Machine-learned estimates follow: all values approximate what the named method would give, and none is a calculation or measurement. Some random noise has been added.

For the Eb for neutral defects (isolated defects minus complex) of the Cr_Be–Pd_i pair in wurtzite BeO, ML-HSE06 yields about 1.8 eV.
Here the bulk-to-interface segregation energy for the iron interstitial at the interface that SiGe(100) forms with Ni3Ge (Cu3Au type) (remark: an idealized interface) is given by ML-r2SCAN as -2.1 eV.
Property: binding energy Eb (isolated defects minus complex) for neutral defects; system: substitutional scandium on the copper site adjacent to hydrogen at an interstitial site in cuprite cuprous oxide; ML-HSE06 value: 1.47 eV.
For the E_b for neutral pair from neutral constituents (positive if bound) of the (Clᵢ + Bᵢ) complex in GaP (gallium(III) phosphide), ML-HSE06 yields 1.7 eV.
Question: For substitutional tellurium at an interface site in the PdTe (relaxed from COD 1538227)/Si(111) stack (remark: an idealized interface), what is the dopant segregation energy (positive if the dopant prefers the semiconductor interior to every interface site) in ML-r2SCAN? Answer: -1.7 eV.
